SrTiO3 in R3m was studied in ML-r²SCAN (remark: without LO-TO splitting), where its top zone-centre optical mode equals 678 1/cm.